Machine-learning estimates, not calculations

At the ML-HSE06 level, Al on Hf's site next to Si on O's site in HfZrO4 [Pc] (an ordered alloy) shows a binding energy (positive if they attract) (Al_Hf(-1) + Si_O(0) → Al_Hf–Si_O(-1)) of 1.17 eV.
At the ML-estimated r2SCAN level, N_int in the +1 charge state in polar orthorhombic HfO2 shows an energy barrier for diffusion (excluding formation) of 1.24 eV.
At the ML-predicted HSE06 level, a complex of substitutional Al on the Si sublattice and interstitial N in 4H-SiC [P63mc] (remark: shallow levels aren't counted) shows a location of ε(+2/+1) above the valence band edge of 0.15 eV.
At the estimated HSE06 level, the nearest-neighbour pair of the I-on-O substitution and the C_Al substitutional defect in α-Al2O3 shows a neutral complex dissociation energy of 5.06 eV.
At the surrogate HSE06 level, a complex of C at a site normally held by N and Na at a site normally held by Al at nearest-neighbour separation in wurtzite AlN (remark: shallow levels aren't counted) shows a -1/-2 level, VBM-referenced of 2.19 eV.
According to ML-HSE06, interstitial Na as a nearest neighbour of Si on the O sublattice in monoclinic Ga2O3 has a binding energy of the neutral pair of 1.16 eV.